NiRh₂Zn (Fm3̄m, cubic) by ML-DFT (PBEsol) -> ΔH_f -0.1 eV per atom
Fr2In14Sb7Se14S3 (P-1) by ML-r2SCAN+rVV10 -> ΔH_f -0.6 eV per atom
Y₂Zn₂S₅ (Pmma, orthorhombic) by ML-DFT (r2SCAN) -> ΔH_f -1.7 eV per atom
ZnVO(AsO4) (Pnma) by ML-DFT (r2SCAN) -> ΔH_f -1.8 eV per atom